{"compound": "amorphous Ga77Al17Y6 oxide", "method": "ML-DFT-r2SCAN", "remark": "a learned potential made the glass", "formation energy [eV/atom]": -2.48}
{"compound": "amorphous Si53Mg40Y7 oxide", "method": "ML-DFT-r2SCAN", "remark": "a learned potential made the glass", "formation energy [eV/atom]": -3.00}
{"compound": "non-crystalline Ga–Sb–Te (26 at.% Ga, 5 at.% Sb and 69 at.% Te)", "method": "ML-r²SCAN+D3", "remark": "a learned potential made the glass", "formation energy [eV/atom]": -0.14}
{"compound": "non-crystalline Si-Y-Sc-O-N (cation ratio Si:Y:Sc = 49:35:16, N/(N+O) = 0.27)", "method": "ML-DFT-r2SCAN", "remark": "a learned potential made the glass", "formation energy [eV/atom]": -2.82}
{"compound": "non-crystalline Ge–Si–Se (36 at.% Ge, 21 at.% Si and 43 at.% Se)", "method": "ML-r²SCAN+D3", "remark": "a learned potential made the glass", "formation energy [eV/atom]": -0.10}
{"compound": "amorphous Sc72Se28 oxynitride with 28% N", "method": "ML-DFT-r2SCAN", "remark": "a learned potential made the glass", "formation energy [eV/atom]": -2.47}
{"compound": "non-crystalline Ga–Si–Se–S (12 at.% Ga, 15 at.% Si, 18 at.% Se and 55 at.% S)", "method": "ML-r²SCAN+D3", "remark": "a learned potential made the glass", "formation energy [eV/atom]": -0.45}
{"compound": "amorphous Al60Se28Ti12 oxynitride with 18% N", "method": "ML-DFT-r2SCAN", "remark": "a learned potential made the glass", "formation energy [eV/atom]": -2.43}
{"compound": "amorphous Sb18Se82", "method": "ML-r²SCAN+D3", "remark": "a learned potential made the glass", "formation energy [eV/atom]": 0.00}
{"compound": "non-crystalline Ga–Si–Te–Se (30 at.% Ga, 6 at.% Si, 22 at.% Te and 42 at.% Se)", "method": "ML-r²SCAN+D3", "remark": "a learned potential made the glass", "formation energy [eV/atom]": -0.39}
{"compound": "non-crystalline LaAlGaTaOx (La:Al:Ga:Ta = 47:24:20:9)", "method": "ML-DFT-r2SCAN", "remark": "a learned potential made the glass", "formation energy [eV/atom]": -3.23}
{"compound": "non-crystalline Ge–Se–S (36 at.% Ge, 48 at.% Se and 16 at.% S)", "method": "ML-r²SCAN+D3", "remark": "a learned potential made the glass", "formation energy [eV/atom]": -0.20}
{"compound": "non-crystalline Si–Te–Se (29 at.% Si, 31 at.% Te and 40 at.% Se)", "method": "ML-r²SCAN+D3", "remark": "a learned potential made the glass", "formation energy [eV/atom]": -0.20}
{"compound": "non-crystalline Ga–S (17 at.% Ga and 83 at.% S)", "method": "ML-r²SCAN+D3", "remark": "a learned potential made the glass", "formation energy [eV/atom]": -0.17}
{"compound": "non-crystalline Si-Sr-Sc-O-N (cation ratio Si:Sr:Sc = 63:19:18, N/(N+O) = 0.15)", "method": "ML-DFT-r2SCAN", "remark": "a learned potential made the glass", "formation energy [eV/atom]": -2.85}
{"compound": "non-crystalline Ti-Si-O-N (cation ratio Ti:Si = 51:49, N/(N+O) = 0.19)", "method": "ML-DFT-r2SCAN", "remark": "a learned potential made the glass", "formation energy [eV/atom]": -2.55}
{"compound": "non-crystalline Ga–Sb–S (7 at.% Ga, 6 at.% Sb and 87 at.% S)", "method": "ML-r²SCAN+D3", "remark": "a learned potential made the glass", "formation energy [eV/atom]": -0.06}
{"compound": "amorphous Si60Sr40 oxynitride with 40% N", "method": "ML-DFT-r2SCAN", "remark": "a learned potential made the glass", "formation energy [eV/atom]": -2.34}
{"compound": "non-crystalline Ga–As–Se (33 at.% Ga, 12 at.% As and 55 at.% Se)", "method": "ML-r²SCAN+D3", "remark": "a learned potential made the glass", "formation energy [eV/atom]": -0.47}
{"compound": "non-crystalline Zn–As–Te (5 at.% Zn, 11 at.% As and 84 at.% Te)", "method": "ML-r²SCAN+D3", "remark": "a learned potential made the glass", "formation energy [eV/atom]": 0.08}
{"compound": "amorphous As58Te42", "method": "ML-r²SCAN+D3", "remark": "a learned potential made the glass", "formation energy [eV/atom]": 0.12}
{"compound": "non-crystalline Ge–Sb (47 at.% Ge and 53 at.% Sb)", "method": "ML-r²SCAN+D3", "remark": "a learned potential made the glass", "formation energy [eV/atom]": -0.01}
{"compound": "amorphous Si49La38Pt13 oxide", "method": "ML-DFT-r2SCAN", "remark": "a learned potential made the glass", "formation energy [eV/atom]": -3.07}
{"compound": "non-crystalline SiTaYOx (Si:Ta:Y = 68:27:5)", "method": "ML-DFT-r2SCAN", "remark": "a learned potential made the glass", "formation energy [eV/atom]": -2.97}